Task: estimate the ML-DD-RSH-CAM result for an interstitial hydrogen atom in Bi₂STe₂ in R3̄m, #166 (remark: further charges may be stable).
Answer: transition level above valence band (+1/0) 0.66 eV